Learned estimates of DFT results for possibly hypothetical materials (not simulated directly):

| crystal | theory | remark | result |
|---|---|---|---|
| Si0.0625Ge0.9375/AlAs on Si(110) | ML-HSE06 with spin–orbit coupling | this method failed a lab check | hole barrier from Si0.0625Ge0.9375 into AlAs 1.22 eV |
| Ge0.90625Sn0.09375/Si on GaAs(110) | ML-HSE06 with spin–orbit coupling | this method failed a lab check | hole barrier from Ge0.90625Sn0.09375 into Si 0.81 eV |
| In0.75Ga0.25P–In0.8125Ga0.1875As0.625P0.375 heterointerface on a (001) GaAs substrate | ML-HSE06 with spin–orbit coupling | this method failed a lab check | hole barrier from In0.75Ga0.25P into In0.8125Ga0.1875As0.625P0.375 -0.45 eV |
| AlAs0.125P0.875–ZnTe heterointerface on a (001) Zn0.125Cd0.875Se substrate | ML-HSE06 with spin–orbit coupling | this method failed a lab check | hole barrier from AlAs0.125P0.875 into ZnTe -0.39 eV |